Estimates for ideal, clean interfaces

* P63/mmc Nd(0001) on P21212 Pd7Se4(110): ML-predicted r2SCAN+rVV10 work of separation 3.12 J/m^2
* film of hexagonal Ti₂InN(0001) on fcc Pt(111): ML-predicted r2SCAN+rVV10 work of separation 6.2 J/m^2
* film of delafossite PtCoO₂(01-12) on trigonal Co₂AlSi₂(0001): ML-predicted r2SCAN+rVV10 work of separation 2.34 J/m^2
* Rh(111)/baddeleyite-structured ZrO₂(001) interface: ML-predicted r2SCAN+rVV10 (remark: this method failed a lab check: a work of adhesion's change between two substrates) work of separation 1.63 J/m^2
* film of fcc Au(110) on cubic Co₂MnSi(110): ML-predicted r2SCAN+rVV10 work of separation 2.98 J/m^2
* film of α2-Ti₃Al(10-10) on D022 NbGa₃(101): ML-predicted r2SCAN+rVV10 work of separation 3.92 J/m^2
* film of cubic TiW(110) [bcc (110)] on orthorhombic AuSn₄(010): ML-predicted r2SCAN+rVV10 work of separation 2.89 J/m^2
* film of tetragonal Sn(100) on orthorhombic Mg₂SiO₄(100): ML-predicted r2SCAN+rVV10 (remark: this method failed a lab check: work of separation) work of separation 0.53 J/m^2
* film of bcc Na(110) on hexagonal SrCuAs(10-10): ML-predicted r2SCAN+rVV10 (remark: this method failed a lab check: work of separation) work of separation 0.63 J/m^2
* I4/mcm Pt3Ge(112) on P63mc ZnO(11-20): ML-predicted r2SCAN+rVV10 (remark: this method failed a lab check: work of separation) work of separation 1.63 J/m^2
* film of cubic PbTe(100) on anti-Ruddlesden–Popper Ca₄Bi₂O(001): ML-predicted r2SCAN+rVV10 work of separation 0.86 J/m^2
* film of fcc Rh(100) on cubic MgTe₂(100): ML-predicted r2SCAN+rVV10 (remark: this method failed a lab check: work of separation) work of separation 2.36 J/m^2